Estimates, from a fitted model

# ML-estimated bandgap [electron volts]; ML-estimated enthalpy of formation ΔH_f [eV/atom]
K4.7Ga0.3TeO6 | 3.44 -1.79
Ba2Be3Sn3Ge4As10 | 0.72 -0.35
cubic Hg2NF (No. 225) | 2.13 -0.30
Na2WCl6 | 1.91 -1.51
Ti2Ba9Sm6O22 | 4.01 -3.41
AgSbSn2Br6 | 2.12 -0.67
PrTaO4 | 4.40 -3.52
orthorhombic EuAlAgS3 (No. 62) | 2.35 -1.46
Cs7BrN2 | 1.21 -0.56
NaEuGeS4 | 1.85 -1.30
Na2Zn3S4 | 3.57 -1.11
LiV16Ag3Se28 | 0.37 -0.82
Mg2.97Zn0.03Sb2 | 0.86 -0.49
K0.2Na0.8SiBiS4 | 2.00 -0.80
Ba5P2O2 | 1.35 -1.89
cubic Eu0.9Sr0.1S (No. 225) | 1.77 -2.45
NaCeS2 | 2.33 -2.12
monoclinic Pr2ZnGeO6 (No. 14) | 4.47 -2.92
KTbS4 | 2.42 -1.46
Na0.9K0.1YS2 (R-3m) | 3.96 -2.13
CsAgMoO4 | 3.33 -1.74
BaLi2GeTe4 | 1.20 -0.99
Cs3Ga3W2Mo2S14 | 1.74 -0.99
Al2Ru0.9Fe0.1 | 0.31 -0.62
Ca1.98Sr0.02Pb | 0.43 -0.65
rhombohedral Bi0.75Ga1.25Te1.04Se1.96 (No. 166) | 0.94 -0.49
Rb4SbP3S7 | 2.56 -0.86
TiPAgO5 | 2.89 -2.41
In1.65Cu0.24Se2.76 | 1.19 -0.60
SnN3 | 2.61 0.45
Rb2KBiCl6 | 3.28 -1.75
Ca0.05Ni0.95H2O2 | 3.53 -1.18